| Crystal | Symmetry | Case | Theory | Result |
|---|---|---|---|---|
| Lu6MgTa2O18 | P-1 | at 300 K | ML-r2SCAN meta-GGA | median heat-carrier speed 2.64 km s⁻¹ |
| intermetallic CaLa4Au5 | P4/mmm, #123 | - | ML-r2SCAN meta-GGA | total DOS at the Fermi energy calculated with SOC 0.70 per eV per atom |
| CuZn5Al6 | Immm | - | ML-r2SCAN meta-GGA | resistivity–mean free path product along the worst axis 7.9 ×10⁻¹⁶ Ω m² |
| RbLiCeI6 | P-31c | - | ML-r²SCAN+rVV10 shifted to the HSE06 gap | zero-frequency electronic birefringence Δn(0) 0.030 |
| Zn4Mo4Al | I4/mmm | - | ML-r2SCAN meta-GGA | cohesive energy per atom 3.59 eV/atom |
| CaGe3Al4 | P4/mmm, #123 | - | ML-r2SCAN meta-GGA | ε″ (interband, 0.75 eV) 8.7 |
| AgLu3P2Se2 | P-4m2, #115 | - | ML-r²SCAN+rVV10 and r²SCAN | maximum TSM electromechanical coupling k² 0.7 % |
| Ta3AgHPb2F25 | P-1, #2 | - | ML-r²SCAN shifted to the HSE06 gap+SOC | ideal solar cell efficiency for a 0.5 μm thick absorber with direct absorption only 3.9 % |